ML estimates for real and hypothetical materials (not first-principles results).

Q: What does ML-HSE06 + SOC give for the junction between SiGe (37.5% Ge) and SiGe (46.875% Ge), strained to Si0.25Ge0.75 (001) (remark: this method failed a lab check)?
A: The conduction band step from Si0.625Ge0.375 to Si0.53125Ge0.46875 is 0.09 eV.

Q: What does ML-HSE06 + SOC give for Cd0.0625Mg0.9375Te/Hg0.5625Mg0.4375Te on CdTe(001) (remark: this method failed a lab check)?
A: The conduction band step from Cd0.0625Mg0.9375Te to Hg0.5625Mg0.4375Te is -1.20 eV.

Task: estimate the ML-HSE06 + SOC result for the junction between In0.6875Al0.25Ga0.0625As and InGaAs (68.75% In), strained to InP (001) (remark: this method failed a lab check).
Answer: conduction band step from In0.6875Al0.25Ga0.0625As to In0.6875Ga0.3125As -0.29 eV

Q: What does ML-HSE06 + SOC give for the junction between InGaAs (93.75% In) and In0.1875Al0.8125As0.6875Sb0.3125, strained to ZnSe (001) (remark: this method failed a lab check)?
A: The conduction band step from In0.9375Ga0.0625As to In0.1875Al0.8125As0.6875Sb0.3125 is 0.75 eV.

Q: What does ML-HSE06 + SOC give for the junction between HgZnSe (31.25% Hg) and HgCdTe (56.25% Hg), strained to CdTe (001) (remark: this method failed a lab check)?
A: The conduction band step from Hg0.3125Zn0.6875Se to Hg0.5625Cd0.4375Te is 0.22 eV.

Task: estimate the ML-HSE06 + SOC result for the junction between InAlP (87.5% In) and AlAsSb (75% Sb), strained to InP (001) (remark: this method failed a lab check).
Answer: conduction band step from In0.875Al0.125P to AlAs0.25Sb0.75 0.44 eV

Task: estimate the ML-HSE06 + SOC result for the junction between InGaP (12.5% In) and Al0.25Ga0.75As0.1875P0.8125, strained to GaP (110) (remark: this method failed a lab check).
Answer: conduction band step from In0.125Ga0.875P to Al0.25Ga0.75As0.1875P0.8125 -0.09 eV

Q: What does ML-HSE06 + SOC give for the junction between SiGe (71.875% Ge) and Ge, strained to GaAs (110) (remark: this method failed a lab check)?
A: The conduction band step from Si0.28125Ge0.71875 to Ge is 0.03 eV.

Q: What does ML-HSE06 + SOC give for the junction between AlGaSb (62.5% Al) and InAlAs (37.5% In), strained to InAs0.75P0.25 (001) (remark: this method failed a lab check)?
A: The conduction band step from Al0.625Ga0.375Sb to In0.375Al0.625As is -0.53 eV.

Task: estimate the ML-HSE06 + SOC result for GaSb/GaAs0.875Sb0.125 on In0.875Al0.125As(001) (remark: this method failed a lab check).
Answer: conduction band step from GaSb to GaAs0.875Sb0.125 -0.73 eV

Task: estimate the ML-HSE06 + SOC result for the junction between MgZnO (12.5% Mg) and Mg0.1875Cd0.125Zn0.6875O, strained to Cd0.1875Zn0.8125O (0001) (remark: this method failed a lab check).
Answer: conduction band step from Mg0.125Zn0.875O to Mg0.1875Cd0.125Zn0.6875O -0.22 eV

Task: estimate the ML-HSE06 + SOC result for GaAs/GaAs0.5625P0.4375 on Ge(001) (remark: this method failed a lab check).
Answer: conduction band step from GaAs to GaAs0.5625P0.4375 0.22 eV

Q: What does ML-HSE06 + SOC give for the junction between InGaAs (31.25% In) and In0.4375Ga0.5625As0.8125P0.1875, strained to GaAs (001) (remark: this method failed a lab check)?
A: The conduction band step from In0.3125Ga0.6875As to In0.4375Ga0.5625As0.8125P0.1875 is 0.05 eV.

Q: What does ML-HSE06 + SOC give for In0.125Al0.1875Ga0.6875As0.5625P0.4375/AlAs on InP(001) (remark: this method failed a lab check)?
A: The conduction band step from In0.125Al0.1875Ga0.6875As0.5625P0.4375 to AlAs is 0.08 eV.

Q: What does ML-HSE06 + SOC give for AlAs0.8125P0.1875/In0.1875Al0.5Ga0.3125As on GaAs(110) (remark: this method failed a lab check)?
A: The conduction band step from AlAs0.8125P0.1875 to In0.1875Al0.5Ga0.3125As is 0.20 eV.

Task: estimate the ML-HSE06 + SOC result for the junction between Hg0.3125Mg0.6875Se0.1875Te0.8125 and In0.5625Al0.4375As0.5Sb0.5, strained to Al0.555Ga0.445As (001) (remark: this method failed a lab check).
Answer: conduction band step from Hg0.3125Mg0.6875Se0.1875Te0.8125 to In0.5625Al0.4375As0.5Sb0.5 0.19 eV

Q: What does ML-HSE06 + SOC give for the junction between InGaAs (68.75% In) and Al0.25Ga0.75As0.0625Sb0.9375, strained to GaSb (001) (remark: this method failed a lab check)?
A: The conduction band step from In0.6875Ga0.3125As to Al0.25Ga0.75As0.0625Sb0.9375 is 1.02 eV.

Q: What does ML-HSE06 + SOC give for the junction between InGaP (37.5% In) and Al0.8125Ga0.1875As0.625Sb0.375, strained to GaAs (001) (remark: this method failed a lab check)?
A: The conduction band step from In0.375Ga0.625P to Al0.8125Ga0.1875As0.625Sb0.375 is -0.07 eV.

Task: estimate the ML-HSE06 + SOC result for AlAs/In0.25Al0.125Ga0.625As on GaAs(001) (remark: this method failed a lab check).
Answer: conduction band step from AlAs to In0.25Al0.125Ga0.625As -0.20 eV

Task: estimate the ML-HSE06 + SOC result for the junction between SiGe (78.125% Ge) and Si0.125Ge0.84375Sn0.03125, strained to Si (110) (remark: this method failed a lab check).
Answer: conduction band step from Si0.21875Ge0.78125 to Si0.125Ge0.84375Sn0.03125 -0.06 eV

Q: What does ML-HSE06 + SOC give for the junction between SiGe (84.375% Ge) and ZnSeTe (6.25% Te), strained to Si0.5Ge0.5 (001) (remark: this method failed a lab check)?
A: The conduction band step from Si0.15625Ge0.84375 to ZnSe0.9375Te0.0625 is -0.04 eV.

Q: What does ML-HSE06 + SOC give for In0.125Ga0.875P/In0.4375Al0.5625As on GaP(001) (remark: this method failed a lab check)?
A: The conduction band step from In0.125Ga0.875P to In0.4375Al0.5625As is -0.41 eV.

Q: What does ML-HSE06 + SOC give for the junction between AlGaP (81.25% Al) and InGaP (25% In), strained to Al0.5Ga0.5P (001) (remark: this method failed a lab check)?
A: The conduction band step from Al0.8125Ga0.1875P to In0.25Ga0.75P is 0.41 eV.

Q: What does ML-HSE06 + SOC give for the junction between In0.3125Ga0.6875As0.75Sb0.25 and In0.0625Al0.75Ga0.1875As, strained to InP (001) (remark: this method failed a lab check)?
A: The conduction band step from In0.3125Ga0.6875As0.75Sb0.25 to In0.0625Al0.75Ga0.1875As is 0.59 eV.

Q: What does ML-HSE06 + SOC give for Si0.5625Ge0.34375Sn0.09375/Si0.9375Ge0.0625 on Si0.5Ge0.5(001) (remark: this method failed a lab check)?
A: The conduction band step from Si0.5625Ge0.34375Sn0.09375 to Si0.9375Ge0.0625 is -0.36 eV.

Task: estimate the ML-HSE06 + SOC result for the junction between GaSb and AlAsSb (62.5% Sb), strained to In0.5Al0.5As (001) (remark: this method failed a lab check).
Answer: conduction band step from GaSb to AlAs0.375Sb0.625 -0.05 eV

Q: What does ML-HSE06 + SOC give for the junction between SiGe (87.5% Ge) and SiGe (59.375% Ge), strained to GaAs (001) (remark: this method failed a lab check)?
A: The conduction band step from Si0.125Ge0.875 to Si0.40625Ge0.59375 is -0.21 eV.

Task: estimate the ML-HSE06 + SOC result for the junction between InGaAs (56.25% In) and SiGe (21.875% Ge), strained to In0.4375Al0.5625As (001) (remark: this method failed a lab check).
Answer: conduction band step from In0.5625Ga0.4375As to Si0.78125Ge0.21875 -0.07 eV

Task: estimate the ML-HSE06 + SOC result for the junction between GaAs and AlSb, strained to AlSb (001) (remark: this method failed a lab check).
Answer: conduction band step from GaAs to AlSb 1.33 eV

Q: What does ML-HSE06 + SOC give for the junction between GaAs and InAlP (62.5% In), strained to GaP (001) (remark: this method failed a lab check)?
A: The conduction band step from GaAs to In0.625Al0.375P is -0.27 eV.

Q: What does ML-HSE06 + SOC give for In0.3125Al0.375Ga0.3125As/Al0.625Ga0.375As0.5625Sb0.4375 on GaAs(001) (remark: this method failed a lab check)?
A: The conduction band step from In0.3125Al0.375Ga0.3125As to Al0.625Ga0.375As0.5625Sb0.4375 is 0.16 eV.

Task: estimate the ML-HSE06 + SOC result for the junction between HgMgS (56.25% Hg) and MgSSe (6.25% Se), strained to MgSe0.5625Te0.4375 (001) (remark: this method failed a lab check).
Answer: conduction band step from Hg0.5625Mg0.4375S to MgS0.9375Se0.0625 1.56 eV